Calculated results with some random noise added

formula, space group, system, functional, remark, result
HfZrO4, No. 7, "Ga(Hf)–Y(Zr), ordered alloy phase", approximate HSE06, the host may rearrange around Ga_Hf–Y_Zr(+1), transition level above valence band (+1/0) 0.71 eV
CdTe, No. 216, "He(i) diffusion, zinc-blende, charge state 0", approximate r2SCAN, -, migration barrier (in all three dimensions) 0.64 eV
wurtzite AlN, No. 186, Hf(Al)–Y(Al), approximate HSE06, -, binding energy (positive if they attract) (Fermi level at the conduction band's bottom) 0.44 eV
4H-SiC, No. 186, As(Si)–Mg(Si), approximate HSE06, -, binding energy (positive if they attract) (As_Si(+1) + Mg_Si(0) → As_Si–Mg_Si(+1)) 0.28 eV
zinc-blende GaAs, F-43m, Cu on Ga's site next to Te on As's site, approximate HSE06, -, binding energy (positive if they attract) (between neutral defects) 1.72 eV
β-Ga2O3, -, C(O)–Sn(Ga), approximate HSE06, -, transition level above valence band (+1/-1) 3.19 eV
m-HfO2, -, Y(Hf)–Y(Hf), approximate HSE06, -, binding energy (positive if they attract) (Y_Hf(0) + Y_Hf(0) → Y_Hf–Y_Hf(0)) -0.33 eV
Al2O3, No. 167, "Ga(i) diffusion, corundum, charge state +1", approximate HSE06, -, migration barrier (in all three dimensions) 1.79 eV
La2O3, No. 164, "diffusion of oxygen-site sulfur via oxygen vacancies, hexagonal, charge state 0", approximate r2SCAN, "At the highest saddle the closed shell isn't the lowest electronic state; In r2SCAN a state with 2 unpaired electrons is lower at the lowest form or the saddle, and no path was calculated in it", migration barrier (within the (0 0 1) plane) 3.13 eV
2H-WS2, P63/mmc, Cl on S's site next to Cl on S's site, approximate HSE06, -, transition level above valence band (+1/0) 0.84 eV
AlAs, No. 216, "H(i) diffusion, zinc-blende, charge state -1", approximate r2SCAN, -, migration barrier (in all three dimensions) 1.76 eV
α-quartz SiO2, -, C(Si)–F(O), approximate HSE06, -, transition level above valence band (+1/0) 4.86 eV
C, Fd-3m, Ge on C's site next to P on C's site, approximate HSE06, -, transition level above valence band (+1/0) 4.28 eV
bixbyite In2O3, No. 206, Ga(In)–O(i), approximate HSE06, -, binding energy (positive if they attract) (Ga_In(0) + O_i(0) → Ga_In–O_i(0)) 0.46 eV
rutile SnO2, No. 136, Al(Sn)–Nb(Sn), approximate HSE06, -, transition level above valence band (+1/0) 0.75 eV
zinc-blende BAs, -, V(B), approximate HSE06, -, transition level above valence band (0/-1) 0.58 eV
monoclinic ZrO2, P21/c, Mg on Zr's site next to Sc on Zr's site, approximate HSE06, the host may rearrange around Mg_Zr–Sc_Zr(0), transition level above valence band (0/-1) 1.53 eV
rutile GeO2, No. 136, H(i)–H(i), approximate HSE06, -, binding energy (positive if they attract) (Fermi level at mid-gap) -0.63 eV
BN, No. 194, "Cl(i) diffusion, hexagonal, charge state -1", approximate r2SCAN, -, migration barrier (within the (0 0 1) plane) 0.21 eV
wurtzite GaN, P63mc, Mn on Ga's site next to Zn on Ga's site, approximate HSE06, -, transition level above valence band (-1/-2) 2.56 eV
diamond-cubic Ge, -, As(Ge)–In(Ge), approximate HSE06, -, binding energy (positive if they attract) (between neutral defects) 2.2 eV
fluorite CaF2, -, O(F)–O(F), approximate HSE06, the host may rearrange around O_F(+1), binding energy (positive if they attract) (O_F(+1) + O_F(+1) → O_F–O_F(+2)) 3.87 eV
zircon-type HfSiO4, -, F(O)–V(O), approximate HSE06, the host may rearrange around F_O(-1), binding energy (positive if they attract) (F_O(-1) + v_O(0) → F_O–v_O(-1)) 0 eV
MoS2, No. 194, "La(i) diffusion, bulk 2H, charge state +3", approximate HSE06, "r2SCAN's barrier changed by -0.38 eV from the smaller supercell to the larger, so it may not be converged in the cell's size", migration barrier (within the (0 0 1) plane) 1.67 eV